Rough figures, taken from calculations and perturbed at random

With approximate HSE06, we obtain for F at a site normally held by O paired with a vacant O site at nearest-neighbour distance in monoclinic HfO2 (P21/c) (remark: at or just beyond a band edge in HSE06) a ε(-2/-3) − E_V of 5.63 eV.